Rough figures, taken from calculations and perturbed at random.

The table lists the approximate hybrid DFT (HSE06) binding energy (positive if they attract) (v_Si(0) + H_i(+1) → v_Si–H_i(+1)) for an interstitial H atom adjacent to a Si vacancy (H_i–V_Si) in β-Si3N4 (remark: the host may rearrange around v_Si–H_i(+1); v_Si can rearrange into a lower defect) as about 1.5 eV.
The value we adopt for the approximate r2SCAN+rVV10 with HSE06 band edges hole barrier from the lower sheet into the upper of MoTeS on HgI2 (remark: this method failed a lab check: barrier for holes) is about -0.60 eV.
The approximate hybrid DFT (HSE06) result for the transition level above valence band (+4/+3) of N on O's site next to S on O's site in wurtzite ZnO (P63mc) (remark: N_O–S_O(+4) may not be converged; N_O–S_O can rearrange into a lower defect) is about 0.2 eV.
We report the approximate hybrid DFT (HSE06) binding energy (positive if they attract) (between neutral defects) for an Al vacancy adjacent to O substituting for As (VAl–OAs) in AlAs (remark: v_Al can rearrange into a lower defect) as 2.39 eV.
For the binding energy (positive if they attract) (Au_Si(0) + H_i(-1) → Au_Si–H_i(-1)) of an interstitial H atom adjacent to a substitutional Au atom (H_i–Au_Si) in Si, approximate DFT (r2SCAN) yields about 1.7 eV.
The value we adopt for the approximate r2SCAN+rVV10 with HSE06 band edges electron barrier from the lower sheet into the upper of a vertical HfS2/WS2 heterostructure of monolayers is -1.1 eV.
Q: What is the approximate r2SCAN+rVV10 with HSE06 band edges electron barrier from the lower sheet into the upper for a vertical MoTe2/In2Se3-tet heterostructure of monolayers? A: 0.5 eV.
This section concerns a vertical WSSe/PtSTe heterostructure of monolayers, whose electron barrier from the lower sheet into the upper in approximate r2SCAN+rVV10 with HSE06 band edges is 0.52 eV.
The table lists the approximate r2SCAN+rVV10 work of separation for La2Si2O7(001) [P21/c] deposited on LaCuOS(001) [P4/nmm] as 0.9 J/m².
In approximate r2SCAN (Ansatz, on VASP's structure), the shift of the electron barrier associated with an amorphous Ti0.50(Si,Ge)0.50 contact to Si0.5Ge0.5 with P replacing Ge at film site 11 (neighbors: 6 Ti + 2 Si, sample 10) is about 0.06 eV.
Method: approximate hybrid DFT (HSE06); property: partition energy (inside In0.5Ga0.5As less inside InP); structure: Ga- or In-site Ge at the In0.5Ga0.5As-on-InP(001) interface (1.43×10¹⁴ atoms/cm²); value: about -0.20 eV.
We consider the GaAsP (P fraction 0.875)–GaPSb (Sb fraction 0.125) heterointerface on a (001) GaAs0.125P0.875 substrate, for which the approximate HSE06 + spin-orbit coupling hole barrier from the first layer into the second is -0.28 eV.
Modelling an interstitial H atom adjacent to Al substituting for Zr (H_i–Al_Zr) in monoclinic HfZrO4 (Pc, alloy in an ordered configuration) with approximate DFT (r2SCAN), one finds that the transition level above valence band (+1/0) is about 0.00 eV.
Modelling F on O's site next to a vacancy of Sn in rutile SnO2 (P42/mnm) (remark: the host may rearrange around F_O–v_Sn(0); F_O–v_Sn can rearrange into a lower defect) with approximate hybrid DFT (HSE06), one finds that the transition level above valence band (0/-2) is about 2.19 eV.
For the valence band offset (Si0.75Ge0.25 less Si) for the interface of Si0.75Ge0.25 on Si(110) (remark: the alloy is an ordered stand-in), the approximate DFT (r2SCAN) value is 0.04 eV.
For the binding energy (positive if they attract) (Fermi level at the valence band's top) for a N vacancy adjacent to Ca substituting for Al (VN–CaAl) in AlN, the approximate hybrid DFT (HSE06) value is about 2.3 eV.
We report the approximate PBE0 binding energy (positive if they attract) (La_Al(+2) + Zn_Al(+1) → La_Al–Zn_Al(+3)) for La on Al's site next to Zn on Al's site in α-Al2O3 (R-3c) (remark: La_Al–Zn_Al(+3) may not be converged; the host may rearrange around La_Al–Zn_Al(+3)) as -0.01 eV.
